# Output of a DFT surrogate for real and hypothetical materials

Compound	Space group	Functional	mh (∥ ab) [mₑ]
NaLaS2	R-3m	ML-DFT (r2SCAN)	2.31
Ag2ZnO2	P43212	ML-DFT (r2SCAN)	1.69
Rb2AtCl	R-3m	ML-r2SCAN+rVV10	1.81
HgZnO2	R-3m	ML-DFT (r2SCAN)	1.49
HfTl2Te3O12	R-3m	ML-DFT (r2SCAN)	5.4
KSc3Ag2Se6	P-31c	ML-DFT (r2SCAN)	0.44
ordered Ba0.5Sr0.5H2	P4/nmm	ML-r2SCAN+rVV10	0.71
magnesium indium selenide (MgIn2Se4)	I-4	ML-r2SCAN+rVV10	1.03
C16H8O10Ti2	I4122	ML-r2SCAN+rVV10	6.1
TaCd3N3Br2	P63cm	ML-DFT (r2SCAN)	1.75
BiCa2Na2Sb	P4mm	ML-r2SCAN+rVV10	0.92
WRb2F6	P-3m1	ML-r2SCAN+U+rVV10	12.9
silver astatide (AgAt)	P63mc	ML-r2SCAN+rVV10	0.94
Rb2MnSnTe4	I-4	ML-r2SCAN+rVV10	1.77
TiGaRbO4	P31c	ML-DFT (r2SCAN)	6.1